Estimated by a model fitted to DFT

Formula & Symmetry & System & Functional & Remark & Result \\
\hline
ferroelectric orthorhombic hafnium dioxide & - & (Vac(Hf)–Nb(Hf)) defect complex & ML-predicted hybrid DFT (HSE06) & shallow levels aren't counted & (-/3-) CTL below the CBM 4.31 eV \\
SiC & P63mc & Zn migration by the vacancy mechanism, 4H, on Si's site, paired with a vacancy of Si, charge +2 & ML-estimated DFT (r2SCAN) & - & migration barrier 4.07 eV \\